Estimated by a model fitted to DFT

Compound  Symmetry  System  Method  Remark  Result
AlN  -  Liᵢ-Sc_Al associate  ML-estimated HSE06  -  binding energy (positive if they attract) (Sc_Al(0) + Li_i(+1) → Sc_Al–Li_i(+1)) 0.18 eV
m-HfO₂  -  Mnᵢ-Sn_Hf associate  ML-estimated HSE06  shallow levels aren't counted  transition level above valence band (+1/0) 3.42 eV
wurtzite GaN  P63mc  K on Ga's site next to interstitial H  ML-estimated HSE06  -  binding energy (positive if they attract) (K_Ga(-2) + H_i(+1) → K_Ga–H_i(-1)) 2.22 eV
cubic BN  No. 216  Cuᵢ-Hf_B associate  surrogate HSE06  -  binding energy (positive if they attract) (Hf_B(+1) + Cu_i(+2) → Hf_B–Cu_i(+3)) -0.93 eV
α-Al₂O₃  -  Nb_Al-Cd_Al associate  surrogate HSE06  -  binding energy (positive if they attract) (Cd_Al(-1) + Nb_Al(+2) → Cd_Al–Nb_Al(+1)) 1.11 eV
AlAs  -  Clᵢ-Ta_Al associate  ML-estimated HSE06  -  binding energy (positive if they attract) (Fermi level at the valence band's top) -0.39 eV
monoclinic InGaZnO₄  No. 10  Inᵢ-Sb_In associate, compositionally ordered alloy  ML-predicted HSE06  -  binding energy (positive if they attract) (Sb_In(+2) + In_i(+3) → Sb_In–In_i(+5)) -2 eV
tetragonal ZrO₂  -  migration of the antimony interstitial, q=+3  surrogate r2SCAN  -  migration barrier 1.83 eV
monoclinic Ga₂O₃  -  Nᵢ-Zr_Ga associate  surrogate HSE06  -  binding energy (positive if they attract) (Zr_Ga(+1) + N_i(0) → Zr_Ga–N_i(+1)) 0.18 eV
argutite (GeO₂)  -  Hᵢ-Se_O associate  estimated HSE06  shallow levels aren't counted  transition level above valence band (+3/+2) 0.48 eV
cubic In₂O₃  -  P_O-Ge_In associate  ML-estimated HSE06  -  binding energy (positive if they attract) (Ge_In(+1) + P_O(-1) → Ge_In–P_O(0)) 1.1 eV
InP  -  Ca_In-As_In associate  ML-HSE06  -  binding energy (positive if they attract) (As_In(+2) + Ca_In(-1) → As_In–Ca_In(+1)) 0.73 eV